Surrogate-model predictions

{"formula": "P63/mmc V2AlC(10-10) on P42/nmc ZrO2(100)", "xc": "ML-r²SCAN+rVV10", "remark": "this method failed a lab check: work of separation", "work of separation [J/m²]": 1.11}
{"formula": "hexagonal ScB2(10-11) on orthorhombic ScGe(111)", "xc": "ML-r²SCAN+rVV10", "work of separation [J/m²]": 2.64}
{"formula": "Fm-3m Ag(111) on P63/mmc PdTe(0001)", "xc": "ML-r²SCAN+rVV10", "work of separation [J/m²]": 1.89}
{"formula": "rhombohedral Y2C(0001) on trigonal ZrS2(0001)", "xc": "ML-r²SCAN+rVV10", "remark": "this method failed a lab check: work of separation", "work of separation [J/m²]": 3.05}